Estimated by a model fitted to DFT

Compound	Method	Remark	Work of separation W_sep [J m⁻²]
magnesium sulfide (100)/scandium nitride (100)	estimated r2SCAN+rVV10	-	0.51
Y2BiO2(101)/indium monosulfide (010)	estimated r2SCAN+rVV10	this method failed a lab check: work of separation	1.51
scandium monosilicide (001)/AgCu2PS4(010)	estimated r2SCAN+rVV10	this method failed a lab check: work of separation	1.34
zirconium(10-10)/Cu2CdSiSe4(110)	estimated r2SCAN+rVV10	this method failed a lab check: work of separation	2.01
LaMg(110)/TiRu(100)	estimated r2SCAN+rVV10	-	3.65
palladium ditelluride (0001)/zinc(0001)	estimated r2SCAN+rVV10	-	0.78
P63/mmc Li3P(10-10) on Pnma BaH2(100)	estimated r2SCAN+rVV10	-	0.64
HoRh(110)/copper(I) sulfide (100)	estimated r2SCAN+rVV10	this method failed a lab check: work of separation	2.16
RbSmS2(10-11)/sodium selenide (110)	estimated r2SCAN+rVV10	-	0.47
bismuth iridate (110)/hafnium triselenide (10-1)	estimated r2SCAN+rVV10	this method failed a lab check: work of separation	1.16
tantalum arsenide (001)/palladium(111)	estimated r2SCAN+rVV10	-	5.39
terbium nitride (100)/tin dioxide (100)	estimated r2SCAN+rVV10	-	1.39
Fdd2 Ag2O3(010) on P-31m PbSb2O6(11-20)	estimated r2SCAN+rVV10	-	1.82
P63/mmc Ru(10-11) on Fm-3m HfB12(111)	estimated r2SCAN+rVV10	-	5.96
P4/mmm FePt(101) on Pnnm FeP2(010)	estimated r2SCAN+rVV10	this method failed a lab check: work of separation	3.05
C2/m Pt3Si(110) on C2/m In2Ge2O7(110)	estimated r2SCAN+rVV10	this method failed a lab check: work of separation	1.8
YPt3(111)/rhenium(0001)	estimated r2SCAN+rVV10	-	3.93
gold(110)/barium calcium tungstate (110)	estimated r2SCAN+rVV10	this method failed a lab check: work of separation	1.09
sodium chloride (100)/indium sulfide (001)	estimated r2SCAN+rVV10	-	0.46
platinum manganese (001)/strontium selenide (100)	estimated r2SCAN+rVV10	this method failed a lab check: work of separation	1.12
silver aluminum sulfide (101)/rhombohedral barium titanate (11-20)	estimated r2SCAN+rVV10	-	1.09
F-43m CdS(110) on I-42d CuAlS2(110)	estimated r2SCAN+rVV10	-	0.64
sodium(110) on top of calcium titanate (100)	estimated r2SCAN+rVV10	this method failed a lab check: a work of adhesion's change between two substrates	0.76
lanthanum niobate (110)/magnesium oxide (100)	estimated r2SCAN+rVV10	-	0.65
Fm-3m Al(111) on R-3c RhF3(10-14)	estimated r2SCAN+rVV10	this method failed a lab check: work of separation	3.89
La(111) on CaWO4(112) (scheelite structure)	estimated r2SCAN+rVV10	this method failed a lab check: a work of adhesion's change between two substrates	1.18
C2/m Ga2O3(100) on C2/c SrGa4O7(100)	estimated r2SCAN+rVV10	-	1.48
P6/mmm YGa2(10-11) on Ibam Na3AgO2(001)	estimated r2SCAN+rVV10	this method failed a lab check: work of separation	0.98
rubidium fluoride (100)/cubic cadmium selenide (100)	estimated r2SCAN+rVV10	-	0.38
Pm-3m NdZn(100) on P63/mmc MoTe2(0001)	estimated r2SCAN+rVV10	this method failed a lab check: work of separation	1.28
Li(110) on GeO2(101) (rutile structure)	estimated r2SCAN+rVV10	this method failed a lab check: a work of adhesion's change between two substrates	3.55
P4/nmm BaHfN2(001) on P42/mnm GeO2(100)	estimated r2SCAN+rVV10	-	0.87